# ML estimates

[ML-r²SCAN+rVV10 with HSE06 band edges] film of TiB2(0001) on K3AuO(110) (remark: this method failed a lab check): electron Schottky barrier = 0.90 eV
[ML-r²SCAN+rVV10 with HSE06 band edges] NiAl(110) on an In2O3(01−12) (corundum type) substrate: electron Schottky barrier = -0.38 eV
[ML-r²SCAN+rVV10 with HSE06 band edges] film of TaSi2(10-11) on Na2HgO2(001) (remark: this method failed a lab check): electron Schottky barrier = 1.03 eV
[ML-r²SCAN+rVV10] FeC2O2N2H10Cl2 [P-1] (remark: without LO-TO splitting): top zone-centre optical mode = 3599 cm-1
[ML-hybrid DFT (HSE06)] AlSr2C4 [P-1, #2]: formation enthalpy = -0.10 eV per atom
[ML-hybrid DFT (HSE06)] V3ZrPo5Se4 [P312, #149]: estimated E_gap = 0.00 eV
[ML-DFT (r2SCAN)] SnHoGe [Cmcm, #63]: direction-averaged coefficient of linear thermal expansion (CLTE) at room temperature = 13.8 ×10⁻⁶ K⁻¹
[ML-HSE06 + SOC] AlGaSb (Al fraction 0.375)/AlGaSb (Al fraction 0.8125) heterostructure, coherently strained to (001)-oriented GaSb (remark: this method failed a lab check): conduction band offset of Al0.8125Ga0.1875Sb with respect to Al0.375Ga0.625Sb = 0.12 eV